Values estimated by a neural network for materials that may not exist (not calculations).

PdSeO₄ (space group C2/c), Ru incorporated on the O sublattice by ML-HSE06 (remark: further charges may be stable) -> (0/-) level relative to the valence band maximum 2.24 eV
BaCaTe₄ (space group P4/nbm), Ti incorporated on the Te sublattice by ML-HSE06 (remark: further charges may be stable) -> (0/-) level relative to the valence band maximum 0.44 eV
Y₃Al₅S₁₂ (space group Cc), Al on the S site by ML-r2SCAN with HSE06 band edges (remark: further charges may be stable) -> (0/-) level relative to the valence band maximum 2.71 eV
C₈H₂Cl₂O₄Zn (space group P2₁/c), vacant Cl site by ML-r2SCAN+rVV10 with HSE06 band edges (remark: further charges may be stable) -> (0/-) level relative to the valence band maximum 3.35 eV
SrAl₂O₄ (space group Pnma), Al on the Sr site by ML-r2SCAN with HSE06 band edges (remark: further charges may be stable) -> (0/-) level relative to the valence band maximum 5.20 eV
SeO3 (space group P63/m), O vacancy by ML-r2SCAN with HSE06 band edges (remark: further charges may be stable) -> (0/-) level relative to the valence band maximum 3.70 eV
Zn2SnO4 (space group P4122), Al on Sn's site by ML-r2SCAN with HSE06 band edges (remark: further charges may be stable) -> (0/-) level relative to the valence band maximum 1.06 eV
GaAl₄P₅ (space group Imm2), O incorporated on the P sublattice by ML-HSE06 (remark: further charges may be stable) -> (0/-) level relative to the valence band maximum 1.79 eV
Ga₂TeS₄ (space group I4/m), N incorporated on the S sublattice by ML-r2SCAN+rVV10 with HSE06 band edges (remark: further charges may be stable) -> (0/-) level relative to the valence band maximum 0.59 eV
Lu₃Ga₅O₁₂ garnet, Si incorporated on the Ga sublattice by ML-r2SCAN with HSE06 band edges (remark: further charges may be stable) -> (0/-) level relative to the valence band maximum 5.34 eV
CdP2 (space group P43212), O on P's site by ML-r2SCAN with HSE06 band edges (remark: further charges may be stable) -> (0/-) level relative to the valence band maximum 1.19 eV
Na14Mg2O9 (space group P-3), Na on Mg's site by ML-HSE06 (remark: further charges may be stable) -> (0/-) level relative to the valence band maximum 1.13 eV
LuTaO₄ (space group P2/c), Y incorporated on the Lu sublattice by ML-HSE06 (remark: further charges may be stable) -> (0/-) level relative to the valence band maximum 5.47 eV
Zn₄O(AsO₄)₂ (space group P2₁/c), Sn incorporated on the As sublattice by ML-r2SCAN with HSE06 band edges (remark: further charges may be stable) -> (0/-) level relative to the valence band maximum 1.17 eV
RaF₂ (space group Fm3̄m), Sc incorporated on the Ra sublattice by ML-r2SCAN with HSE06 band edges (remark: further charges may be stable) -> (0/-) level relative to the valence band maximum 7.64 eV
CaAu2O4 (space group I41/a), Li on Ca's site by ML-HSE06 (remark: further charges may be stable) -> (0/-) level relative to the valence band maximum 0.50 eV
MgZrIrIn (space group F4̄3m), Sn incorporated on the In sublattice by ML-HSE06 (remark: further charges may be stable) -> (0/-) level relative to the valence band maximum 1.04 eV
Cs₃BaZrSbTe₃ (space group P2₁/c), Sb on the Cs site by ML-r2SCAN+rVV10 with HSE06 band edges (remark: further charges may be stable) -> (0/-) level relative to the valence band maximum 1.66 eV
BaIn₆Ga₁₂P₈ (space group Cmc2₁), Sn incorporated on the Ga sublattice by ML-HSE06 (remark: further charges may be stable) -> (0/-) level relative to the valence band maximum 0.81 eV
MoN₂ (space group P6₃/mmc), vacant N site by ML-DD-RSH-CAM (remark: further charges may be stable) -> (0/-) level relative to the valence band maximum 0.59 eV
MoSeO (space group P63mc), N on O's site by ML-r2SCAN+rVV10 with HSE06 band edges (remark: further charges may be stable) -> (0/-) level relative to the valence band maximum 0.20 eV
MgGa₂Se₂S₂ (space group R3̄m), N incorporated on the S sublattice by ML-r2SCAN+rVV10 with HSE06 band edges (remark: further charges may be stable) -> (0/-) level relative to the valence band maximum 0.73 eV
NiY₂O₄ (space group Fd3̄m), Ni on the Y site by ML-r2SCAN with HSE06 band edges (remark: further charges may be stable) -> (0/-) level relative to the valence band maximum 1.60 eV
ZnGeAs₂ (space group I4̄2d), Li incorporated on the Zn sublattice by ML-DD-RSH-CAM (remark: further charges may be stable) -> (0/-) level relative to the valence band maximum 0.00 eV
GaBi8Te24As7 (space group Cmme), Sr on Te's site by ML-HSE06 (remark: further charges may be stable) -> (0/-) level relative to the valence band maximum 0.39 eV
BaIn₂P₂ (space group P6₃/mmc), vacant P site by ML-r2SCAN with HSE06 band edges (remark: further charges may be stable) -> (0/-) level relative to the valence band maximum 0.41 eV
InS (space group P63/mmc), S vacancy by ML-HSE06 (remark: further charges may be stable) -> (0/-) level relative to the valence band maximum 1.68 eV
Zn₅(CN₂)₄(OH)F (space group Imm2), vacant Zn site by ML-HSE06 (remark: further charges may be stable) -> (0/-) level relative to the valence band maximum 1.19 eV
Si₃Ge₃N₈ (space group Pnma), N self-interstitial by ML-r2SCAN with HSE06 band edges (remark: further charges may be stable) -> (0/-) level relative to the valence band maximum 2.65 eV
MgAlBO₄ (space group Imma), O self-interstitial by ML-HSE06 (remark: further charges may be stable) -> (0/-) level relative to the valence band maximum 3.72 eV
Ag₂V₄O₁₁ (space group C2/m), Mo incorporated on the vanadium sublattice by ML-r2SCAN with HSE06 band edges (remark: further charges may be stable) -> (0/-) level relative to the valence band maximum 2.13 eV